Surrogate-model predictions (not first-principles results):

[ML-r²SCAN+rVV10] Ba2CaS3 [Fddd]: energy offset of the second conduction band from the first = 0.06 eV